Estimates, from a fitted model

Columns: ML-estimated T_m [K]; ML-estimated formation enthalpy [eV atom⁻¹]; ML-estimated θ_D [kelvins]; ML-estimated bulk modulus [GPa]; ML-estimated highest zone-center phonon frequency [meV]
CrCdGeAs₃, 1000 -0.17 243 68 39.1
lithium lanthanum chloride (Li₃LaCl₆), 850 -2.37 282 31.3 37.9
intermetallic Li₄Al₄Cu, 870 -0.18 479 51 51.2
SeRu, 1500 -0.29 305 143 33.0
P2/c CrAg(TaTe3)2, 1200 -0.36 160 39.0 29.9
lithium aluminum iodide (LiAlI₄), 590 -1.03 125 11.6 47.9
intermetallic KAl, 740 -0.01 224 17.0 40.3
rubidium gallium telluride (RbGaTe₂), 1000 -0.83 146 17.7 28.0